Estimates, from a fitted model

# ML-estimated band gap [eV]; ML-estimated Young's modulus [GPa]; ML-estimated thermal conductivity [W/(m K)]
PSb(SeO4)2 | 4.16 62 2.83
Ca0.3Na2.7ZnB5O10 | 3.34 65 2.63
SnRuS | 0.77 190 7.4
AlAs0.06Sb0.94 (F-43m, cubic) | 1.61 77 24.0
Li0.99Na0.01InI4O12 (P-1) | 4.26 46 1.19
K3Nb2AsS11 | 2.06 28 1.07
Nb6.75Sb2.25WO25 | 3.38 170 1.87
KAlS2 | 4.48 31 2.34
CuGe2S3 | 1.54 59 1.97
RbHg(NO3)Cl2 | 4.18 19 0.58
Sb0.95In0.05OsSe | 0.63 190 5.3
Ru0.06Hf0.94O2 | 3.50 250 6.0
SP0.1125Cs0.0375 | 2.67 17 1.32
TlV2PSe10 | 1.03 26 0.70
Tl4CdI5.8Br0.2 | 2.80 21 0.269
BaNa3As3S8O28 | 4.98 40 1.55
K2Hg3Si2S8 | 2.87 34 0.60
RbSc0.24Bi2.76Se5 | 0.59 40 0.501
Er0.98Dy0.02VO4 | 3.76 140 7.2
K3Ga3Ge7S12Se8 | 2.74 36 0.97
Fe2Se3 | 0.76 47 3.04
CsAgS | 2.49 21 0.61
Na3TeHO4 (P21/m, monoclinic) | 4.18 45 1.57
MgS0.85O0.15 | 5.03 130 5.1